* Ir1 La4 Te3 (space group Cmmm): ML-r2SCAN+rVV10 formation energy with spin-orbit coupling -1.53 eV/atom
* HgIrF6 (space group R-3): ML-r2SCAN meta-GGA Curie Weiss temperature 0 K
* Ni2 Pd1 Pt1 Si2 (space group P4mm): ML-r2SCAN meta-GGA reflectance (650 nm) 52.7 %
* Ag4 Al2 Ni9 Si3 (space group R3m): ML-r2SCAN meta-GGA lowest plasma frequency 3.35 eV
* Ag1 Cl6 Rb2 Sb1 (space group Fm-3m): ML-r2SCAN+rVV10 electron density of states mass 0.89 m_e
* a-Ga–Al–Si–O (25.5 at.% Ga, 10.2 at.% Al, 3.5 at.% Si and 60.7 at.% O): ML-r2SCAN+rVV10 (remark: a learned potential made the glass) mean coordination of the cations 4.52
* ErHf4Sc7Al4C8 (space group P63/mmc): ML-r2SCAN meta-GGA bulk over shear modulus 1.36
* MgWN2 (space group Pbcm): ML-r2SCAN meta-GGA ionic permittivity 5.8